Estimates for ideal, clean interfaces

[surrogate r2SCAN+rVV10] dicalcium germanide (100) [Pnma] covered by lead sulfide (100) [Fm-3m]: work of separation = 1 J/m²
[surrogate r2SCAN+rVV10] NbRu (111) [P4/mmm] covered by TbZn (110) [Pm-3m]: work of separation = 3.7 J/m²